Estimates, from a fitted model

Table. ML-estimated Vickers hardness H_V [GPa].
Yb2Ga4AgIr2 = 5.3
TbBe2Bi2 = 3.0
Ca3O8Sn4 = 4.0